Neural-network predictions:

When CrBi(AsO4)2 (P21/m) is calculated with ML-r2SCAN+U shifted to the HSE06 gap, the α_dir(589 nm) is 0.0 per μm.

We ran ML-r2SCAN+rVV10 shifted to the HSE06 gap on La₆YBiSe₂O₁₁ (P4/nmm) and found that its α_dir(589 nm) is 0.2 per μm.

We ran ML-r2SCAN+U shifted to the HSE06 gap on RaVCd₂AsO₈ (P2) and found that its α_dir(589 nm) is 0.0 per μm.

We ran ML-r2SCAN+rVV10 shifted to the HSE06 gap on TlAcP₂S₆ (P2₁/c) and found that its α_dir(589 nm) is 0.0 per μm.

When YCl₂Br (C2/m) is calculated with ML-r2SCAN+rVV10 shifted to the HSE06 gap, the α_dir(589 nm) is 0.0 per μm.

We ran ML-r2SCAN+rVV10 shifted to the HSE06 gap on Ba₁₂Sb₆TeOsO₇ (P2₁/c) and found that its α_dir(589 nm) is 11.1 per μm.

We ran ML-r2SCAN shifted to the HSE06 gap on HfTiON₂ (Ibca) and found that its α_dir(589 nm) is 0.1 per μm.

We ran ML-r2SCAN+rVV10 shifted to the HSE06 gap on K₂NaTlSi₃Sn (P2₁) and found that its α_dir(589 nm) is 29.8 per μm.

We ran ML-r2SCAN shifted to the HSE06 gap on LuNpO₄ (P4/mmm) and found that its α_dir(589 nm) is 0.0 per μm.

We ran ML-r2SCAN shifted to the HSE06 gap on Ba₄ZnRe₂O₁₂ (R3m) and found that its α_dir(589 nm) is 0.0 per μm.

When ZnZr₂F₁₀ (C2/c) is calculated with ML-r2SCAN shifted to the HSE06 gap, the α_dir(589 nm) is 0.0 per μm.

We ran ML-r2SCAN+rVV10 shifted to the HSE06 gap on Sn₁₈H₁₆MnCl₅O₄ (P1̄) and found that its α_dir(589 nm) is 4.8 per μm.